Surrogate-model predictions

Compound & Functional & Remark & Interfacial work of separation [J/m2] \\
\hline
film of tetragonal PtS (112) on orthorhombic BaCl$_2$ (001) & surrogate r2SCAN+rVV10 & - & 0.98 \\
film of perovskite Ti$_3$AlC (110) on cubic Ir$_3$Ge$_7$ (110) & surrogate r2SCAN+rVV10 & - & 4.03 \\
film of cubic MgAg (110) on hexagonal Ru$_7$B$_3$ (11-20) & surrogate r2SCAN+rVV10 & - & 3.29 \\
Cmcm ZrSi(010) on P63/mmc NiSb(10-11) & surrogate r2SCAN+rVV10 & - & 2.68 \\
film of A15 Nb$_3$Au (111) on β-PbF$_2$ (111) & surrogate r2SCAN+rVV10 & this method failed a lab check: work of separation & 1.85 \\
film of orthorhombic YGe$_3$ (001) on orthorhombic Na$_2$PtO$_2$ (011) & surrogate r2SCAN+rVV10 & this method failed a lab check: work of separation & 0.84 \\
R-3c RhF3(01-12) on R-3 ZnSnF6(01-12) & surrogate r2SCAN+rVV10 & - & 1.63 \\
film of orthorhombic InS (100) on cubic InP (100) & surrogate r2SCAN+rVV10 & - & 0.78 \\
film of bcc Nb (100) on cubic MgAg (111) & surrogate r2SCAN+rVV10 & - & 2.89 \\
film of tetragonal ZrSiS (001) on cubic Nb$_3$Ge (100) & surrogate r2SCAN+rVV10 & - & 2.34 \\
film of tetragonal Zr$_2$Si (101) on rhombohedral Ti$_5$Al$_2$C$_3$ (0001) & surrogate r2SCAN+rVV10 & - & 3.45 \\
film of cubic Cu$_3$Au (111) on cubic ZrB$_{12}$ (111) & surrogate r2SCAN+rVV10 & - & 3.76 \\
Al(001) on ZnWO4(010) (wolframite structure) & surrogate r2SCAN+rVV10 & this method failed a lab check: a work of adhesion's change between two substrates & 1.08 \\
Fm-3m ErSb(100) on Fm-3m Ir(110) & surrogate r2SCAN+rVV10 & - & 3.24 \\
film of cubic LaRh$_2$ (110) on half-Heusler ZrCoBi (110) & surrogate r2SCAN+rVV10 & this method failed a lab check: work of separation & 2.75 \\
P42/mnm V8N(110) on I-42m Cu2CdGeTe4(110) & surrogate r2SCAN+rVV10 & this method failed a lab check: work of separation & 2.93 \\
film of tetragonal Ba$_2$ZnN$_2$ (101) on rhombohedral CaGa$_2$As$_2$ (11-20) & surrogate r2SCAN+rVV10 & - & 0.94 \\
film of fcc Pt (110) on L12 HfIr$_3$ (100) & surrogate r2SCAN+rVV10 & - & 5.46 \\
film of tetragonal NbAs (101) on hexagonal PtSn (10-11) & surrogate r2SCAN+rVV10 & - & 2.41 \\
film of CsCl-type NdHg (110) on cubic YB$_{12}$ (110) & surrogate r2SCAN+rVV10 & - & 3 \\
film of rhombohedral Ni$_3$S$_2$ (01-12) on 1T-PdTe$_2$ (0001) & surrogate r2SCAN+rVV10 & - & 1.49 \\
film of L12 ThRh$_3$ (111) on rock-salt MgO (100) & surrogate r2SCAN+rVV10 & this method failed a lab check: work of separation & 1.07 \\
film of tetragonal NbTe$_4$ (100) on γ-AgI (110) & surrogate r2SCAN+rVV10 & this method failed a lab check: work of separation & 0.39 \\
film of fcc Ag (100) on rhombohedral Ca$_2$PI (0001) & surrogate r2SCAN+rVV10 & this method failed a lab check: work of separation & 0.35 \\
P6222 NbSi2(10-10) on P3221 SiO2(10-11) & surrogate r2SCAN+rVV10 & this method failed a lab check: work of separation & 2.47 \\
film of fcc Co (100) on hexagonal NbN (10-10) & surrogate r2SCAN+rVV10 & - & 3.22 \\
film of rhombohedral Sr$_2$NI (10-14) on trigonal Ag$_2$BaS$_2$ (10-11) & surrogate r2SCAN+rVV10 & - & 0.76 \\
Pnma PtSi (100) on top of Fm-3m Rb2PtCl6 (111) & surrogate r2SCAN+rVV10 & this method failed a lab check: work of separation & 0.78 \\
film of α-V$_3$S (110) on orthorhombic KAs (001) & surrogate r2SCAN+rVV10 & this method failed a lab check: work of separation & 0.65 \\
Fm-3m Xe(111) on Pm-3m K3OI(110) & surrogate r2SCAN+rVV10 & - & 0.15 \\
film of α-Ti$_3$AlC$_2$ (0001) on orthorhombic perovskite NaMgF$_3$ (010) & surrogate r2SCAN+rVV10 & this method failed a lab check: work of separation & 1.11 \\
film of hexagonal Ru (0001) on rhombohedral RbLuS$_2$ (0001) & surrogate r2SCAN+rVV10 & this method failed a lab check: work of separation & 0.43 \\